Estimates for ideal, clean interfaces

Task: estimate the ML-r2SCAN+rVV10 result for the Pm-3m YbHg(100)/R-3m SrSn<sub>2</sub>As<sub>2</sub>(0001) interface.
Answer: work of separation 1.33 J/m²

Q: What does ML-r2SCAN+rVV10 give for the P6<sub>3</sub>/mmc Sr(10-11)/I4/m Ti<sub>5</sub>Se<sub>4</sub>(110) interface?
A: The work of separation is 1.1 J/m².

Q: What does ML-r2SCAN+rVV10 give for the Fm-3m Pd(100)/P6<sub>3</sub>/mmc Li<sub>3</sub>As(0001) interface (remark: this method failed a lab check: work of separation)?
A: The work of separation is 1.96 J/m².

Task: estimate the ML-r2SCAN+rVV10 result for the I-4 ZnIn<sub>2</sub>Se<sub>4</sub>(100)/Fd-3m CoAl<sub>2</sub>O<sub>4</sub>(100) interface.
Answer: work of separation 1.35 J/m²

Task: estimate the ML-r2SCAN+rVV10 result for the I4/mmm In(110)/P6<sub>3</sub>/mmc Ti<sub>2</sub>AlN(0001) interface.
Answer: work of separation 2.98 J/m²

Task: estimate the ML-r2SCAN+rVV10 result for trigonal SiO2(01-11) on cubic Rb2PtCl6(100).
Answer: work of separation 0.2 J/m²

Q: What does ML-r2SCAN+rVV10 give for the ZrO<sub>2</sub>(001) (baddeleyite type)/Ag(001) interface (remark: this method failed a lab check: a work of adhesion's change between two substrates)?
A: The work of separation is 0.8 J/m².

Task: estimate the ML-r2SCAN+rVV10 result for the P2<sub>1</sub>/c TaON(11-1)/P-4m2 HgCdTe<sub>2</sub>(001) [zincblende (100)] interface.
Answer: work of separation 0.37 J/m²

Q: What does ML-r2SCAN+rVV10 give for the scheelite-structured CaWO<sub>4</sub>(001)/Pd(111) interface (remark: this method failed a lab check: a work of adhesion's change between two substrates)?
A: The work of separation is 0.7 J/m².

Q: What does ML-r2SCAN+rVV10 give for the Cmc2<sub>1</sub> BaZnF<sub>4</sub>(010)/C2/m HgCdO<sub>2</sub>(11-1) interface?
A: The work of separation is 0.55 J/m².

Q: What does ML-r2SCAN+rVV10 give for Fm-3m Cu(110) on I-42d CuAlSe2(101) (remark: this method failed a lab check: work of separation)?
A: The work of separation is 1.54 J/m².

Q: What does ML-r2SCAN+rVV10 give for P212121 Ag2SiO3(011) on R-3m Sr2NI(10-14)?
A: The work of separation is 1.45 J/m².

Task: estimate the ML-r2SCAN+rVV10 result for the R-3m NaLuS<sub>2</sub>(0001)/I4/mmm Sr<sub>2</sub>TiO<sub>4</sub>(001) interface.
Answer: work of separation 0.66 J/m²

Q: What does ML-r2SCAN+rVV10 give for the Fd-3m LaPt<sub>2</sub>(110)/Pm-3m TiIr<sub>3</sub>(100) interface?
A: The work of separation is 3.7 J/m².

Task: estimate the ML-r2SCAN+rVV10 result for the Pnma Nb<sub>2</sub>C(201)/Cmcm LaRh(001) interface.
Answer: work of separation 3.23 J/m²

Q: What does ML-r2SCAN+rVV10 give for the berlinite-structured AlPO<sub>4</sub>(10−12)/Li(110) interface (remark: this method failed a lab check: a work of adhesion's change between two substrates)?
A: The work of separation is 1.78 J/m².

Q: What does ML-r2SCAN+rVV10 give for Pm-3n Nb3Te(110) on Fm-3m Au(110)?
A: The work of separation is 4.2 J/m².

Task: estimate the ML-r2SCAN+rVV10 result for the Fd-3m TiW(100) [bcc (100)]/Fd-3m LiGa(100) interface.
Answer: work of separation 3.11 J/m²

Q: What does ML-r2SCAN+rVV10 give for Im-3m Ta(110) on Fd-3m LaMg2(100)?
A: The work of separation is 2.54 J/m².

Task: estimate the ML-r2SCAN+rVV10 result for Ccce AuSn4(010) on P-6m2 MoP(10-10).
Answer: work of separation 1.31 J/m²

Task: estimate the ML-r2SCAN+rVV10 result for P42/mnm RuO2(110) on Fm-3m Na2Te(111) (remark: this method failed a lab check: work of separation).
Answer: work of separation 0.64 J/m²

Task: estimate the ML-r2SCAN+rVV10 result for the Pm-3m CoGa(110)/Pnma CuSbS<sub>2</sub>(001) interface (remark: this method failed a lab check: work of separation).
Answer: work of separation 1.05 J/m²

Task: estimate the ML-r2SCAN+rVV10 result for Cc Cu2GeS3(010) on F-43m CuCl(110).
Answer: work of separation 0.84 J/m²

Q: What does ML-r2SCAN+rVV10 give for Fm-3m Ir2P(100) on Pnma InSbS3(001) (remark: this method failed a lab check: work of separation)?
A: The work of separation is 2.29 J/m².